Surrogate-model predictions

{"compound": "MgCu2(100) [Fd-3m] on RbBr(100) [Fm-3m]", "method": "surrogate r2SCAN+rVV10", "remark": "this method failed a lab check: work of separation", "interfacial work of separation [J/m2]": 0.58}
{"compound": "P63/mmc Ti2AlN(0001) on Pm-3m LaB6(111)", "method": "surrogate r2SCAN+rVV10", "interfacial work of separation [J/m2]": 4.15}